About these data: all values are estimated by a machine-learned model of the named method and are neither calculated nor measured. Some random noise has been added.

For GdSi₂ on Si(001) with an extra molybdenum atom between lattice sites at the interface (remark: an idealized interface), the estimated r2SCAN interface segregation energy (lowest-energy interface site minus semiconductor bulk site) is about -3.08 eV.
Question: For a single chromium interstitial at the plane of contact between GdSi (FeB type) and Ge(110) (remark: an idealized interface), what is the bulk-to-interface transfer energy (dopant energy at the best interface site minus that in the semiconductor) in estimated r2SCAN? Answer: -3.3 eV.
The estimated r2SCAN functional places the segregation energy for aluminum at a site normally held by Si at an interface site in the VRh/Si(001) stack (remark: an idealized interface) at -1.1 eV.
The bulk-to-interface segregation energy for an interstitial iron atom in the interfacial region of a-Zr₀.₇La₀.₃O₁.₈₅/Si(001) (remark: an idealized interface; a learned potential made the glass), according to estimated r2SCAN, is -0.4 eV.
When interstitial cobalt sitting between the ScIr₂ film and the SiGe(110) surface (remark: an idealized interface) is treated with estimated r2SCAN, the dopant segregation energy (best interface site relative to the semiconductor interior, negative if the interface is preferred) is -2.1 eV.
For reference, the estimated r2SCAN interface segregation energy (lowest-energy interface site minus semiconductor bulk site) for indium occupying one Si site placed at the a-ScTaO₄-on-Si(001) interface (remark: an idealized interface; a learned potential made the glass) is about 0.0 eV.
Within the estimated r2SCAN approximation, the minimum segregation energy (interface minus semiconductor interior, at the most favourable site) for the Zn/Si(111) heterointerface hosting the Al_Si substitutional defect (remark: an idealized interface) takes the value -1.0 eV.
